Machine-learning estimates, not calculations

{"compound": "beta-Ga2O3", "space_group": "C2/m", "system": "As on Ga's site next to S on O's site", "method": "ML-DFT-HSE06", "remark": "shallow levels aren't counted", "ε(2+/0) − Ev [eV]": 2.83}
{"compound": "diamond-cubic elemental silicon", "space_group": "Fd-3m", "system": "diffusion of Si-site C via Si vacancies, q=+2", "method": "estimated DFT-r2SCAN", "migration barrier [eV]": 2.44}
{"compound": "hexagonal gallium mononitride", "system": "pair made of Cr at an interstitial site and substitutional In on the Ga site", "method": "estimated DFT-HSE06", "Eb (Fermi energy at the conduction band edge, energy cost of separating the pair) [eV]": 0.13}
{"compound": "zinc-blende gallium monoarsenide", "system": "pair made of Na at an interstitial site and an As-on-Ga antisite", "method": "ML-estimated DFT-HSE06", "Eb (neutral pair from neutral constituents, energy cost of separating the pair) [eV]": 0.33}